Machine-learning estimates, not calculations

crystal & theory & remark & work of separation [J/m²] \\
\hline
I4/mmm WSi2(101) on Cmcm CaSO4(100) & ML-predicted r2SCAN+rVV10 & this method failed a lab check: work of separation & 0.38 \\
Y(0001) on CaMoO4(112) (scheelite structure) & ML-predicted r2SCAN+rVV10 & this method failed a lab check: a work of adhesion's change between two substrates & 2.96 \\
Fm-3m Th(100)/Pnma SrCaSn(100) & ML-predicted r2SCAN+rVV10 & this method failed a lab check: work of separation & 0.97 \\
P6$_3$/mmc AuSn(0001)/R-3m TlBiTe$_2$(0001) & ML-predicted r2SCAN+rVV10 & this method failed a lab check: work of separation & 0.47 \\
Pm-3m SrHg(110)/P6/mmm VB$_2$(10-11) & ML-predicted r2SCAN+rVV10 & - & 2.05 \\
Fm-3m Pt(110) on Pnma SrGd2O4(001) & ML-predicted r2SCAN+rVV10 & this method failed a lab check: work of separation & 1.83 \\
P6$_3$/mmc Ti$_3$SiC$_2$(0001)/P-3m1 CaMg$_2$N$_2$(0001) & ML-predicted r2SCAN+rVV10 & this method failed a lab check: work of separation & 1.57 \\
Fm-3m BaF$_2$(110)/P3$_1$21 GeO$_2$(10-11) & ML-predicted r2SCAN+rVV10 & - & 0.83 \\
Pm-3m YPd3(100) on Fm-3m Ag(100) & ML-predicted r2SCAN+rVV10 & - & 3.2 \\
Fm-3m Au(111)/Fm-3m Th(111) & ML-predicted r2SCAN+rVV10 & - & 3.37 \\
R-3m Ca$_2$AsI(10-14)/P4mm PbTiO$_3$(100) & ML-predicted r2SCAN+rVV10 & - & 1.03 \\
P63/mmc Ti2AlC(0001) on P6/mmm YGa2(10-11) & ML-predicted r2SCAN+rVV10 & - & 3.27 \\
F-43m GaN(100) on Pn-3m SiC2N4(100) & ML-predicted r2SCAN+rVV10 & - & 2.55 \\
Fm-3m TbTe(100) on Im-3m W(110) & ML-predicted r2SCAN+rVV10 & - & 2.13 \\
I4/m Nb$_5$Se$_4$(110)/Pnnm CaBr$_2$(100) & ML-predicted r2SCAN+rVV10 & this method failed a lab check: work of separation & 0.55 \\
Cmc2$_1$ Rb$_2$Se$_3$(010)/P-31m BaSb$_2$O$_6$(10-12) & ML-predicted r2SCAN+rVV10 & - & 0.7 \\
Pm-3m BaZrO$_3$(100)/I4/mcm SrS$_2$(001) & ML-predicted r2SCAN+rVV10 & - & 0.61 \\
Fm-3m Ir(110)/P6$_3$/mmc Hf(10-10) & ML-predicted r2SCAN+rVV10 & - & 6.35 \\
Fm-3m Ca(110) on P21/c Sr2B2O5(100) & ML-predicted r2SCAN+rVV10 & this method failed a lab check: work of separation & 0.75 \\
Cmcm TiSi$_2$(001)/Pm-3m FeNi$_3$(100) & ML-predicted r2SCAN+rVV10 & - & 4.58 \\
Fm-3m Li$_2$O(111)/Fdd2 PtF$_4$(100) & ML-predicted r2SCAN+rVV10 & - & 1.37 \\
I4/mcm SrS2(112) on Cmce LaOS(201) & ML-predicted r2SCAN+rVV10 & - & 0.84 \\
I4/mcm Ta$_2$B(211)/Pnnm CrB$_4$(001) & ML-predicted r2SCAN+rVV10 & - & 4.9 \\
P4$_1$2$_1$2 SiO$_2$(001)/R-3c IrF$_3$(10-14) & ML-predicted r2SCAN+rVV10 & - & 2.54 \\